About these data: all values are estimated by a machine-learned model of the named method and are neither calculated nor measured. Some random noise has been added.

Surrogate DFT-HSE06 | the S–As complex (S_{O}–As_{O}) in tetragonal germanium oxide | complex binding energy (neutral pair from neutral constituents, energy cost of separating the pair) | 0.54 eV
The surrogate DFT-HSE06 pairing energy (positive = bound) for neutral defects for Mg_Ga-W_Ga in CuAu-I ordered InGaAs2 (compositionally ordered alloy) is about 0.53 eV.
The surrogate DFT-HSE06 functional places the binding energy of the complex for neutral pair from neutral constituents (positive = bound) for the complex formed by Si at the N position and Bi at the N position (Si$_{N}$–Bi$_{N}$) in h-BN at 1.5 eV.
Using surrogate DFT-HSE06, we find that the E_b (isolated defects minus complex) for neutral pair from neutral constituents for P on O's site next to Sr on Si's site in Si2N2O (Cmc21) is 1.7 eV.
In surrogate DFT-HSE06, the pair binding energy (positive if bound) for neutral pair from neutral constituents associated with the Ca_Si–Ca_Si center in quartz (silica) (P3_221, no. 154) is about 2.89 eV.
Using surrogate DFT-HSE06, we find that the binding energy for neutral defects (positive means attraction) for Si on As's site next to Te on As's site in cubic BAs (F-43m) is about 1.8 eV.
According to surrogate DFT-HSE06, the defect-pair binding energy (all species neutral, positive for attraction) for the S vacancy and the Mg_W substitutional defect on neighbouring sites in single-layer WS2 equals about 1.05 eV.
With the surrogate DFT-HSE06 functional, the binding energy (neutral pair from neutral constituents, positive means attraction) for a pair made of a W interstitial defect and an O vacancy defect (W_i–Vac_O) in fluorite CeO2 works out to 0.89 eV.
System: the nitrogen-niobium pair (N_O–Nbᵢ) in MgO; functional: surrogate DFT-HSE06; complex binding energy (neutral pair from neutral constituents, positive = bound): about 5.15 eV.
With the surrogate DFT-HSE06 functional, the binding energy for neutral pair from neutral constituents (positive means attraction) for the (Sb_S + V_Zn) complex in zinc-blende ZnS works out to 1.88 eV.
For the Se_{N}-S_{i} complex in 2H-AlN, surrogate DFT-HSE06 gives the E_b for neutral pair from neutral constituents (> 0 is attractive) as 3.22 eV.
Turning to a single carbon atom replacing Se and one aluminum atom adsorbed on the sheet in adjacent positions in the single-layer WSe2 lattice, the surrogate DFT-HSE06 pairing energy (isolated neutral defects minus neutral pair, positive if bound) amounts to about 2.56 eV.
Within surrogate DFT-HSE06, the pairing energy (neutral pair from neutral constituents, energy released on pairing) for a complex of the Li interstitial and the Cr interstitial in θ-alumina comes to 0.7 eV.
The surrogate DFT-HSE06 result for the binding energy of the complex (neutral defects, positive if bound) of a nearest-neighbor Zr(i)–Ru(Sn) pair in α-SnO (P4/nmm) is about 2.85 eV.
In surrogate DFT-HSE06, the binding energy of the complex for neutral defects (energy cost of separating the pair) associated with Nb at a substitutional site paired with a vanadium interstitial in diamond (carbon) is 2.8 eV.
Surrogate DFT-HSE06 | a pair made of Cu at an interstitial site and Mo at an interstitial site in zinc-blende cadmium telluride (F-43m, No. 216) | association energy (positive means attraction) for neutral pair from neutral constituents | 1.2 eV
If you need the association energy (energy cost of separating the pair) for neutral defects for the Ga(In)-F(P) complex in InP, surrogate DFT-HSE06 gives 0.32 eV.
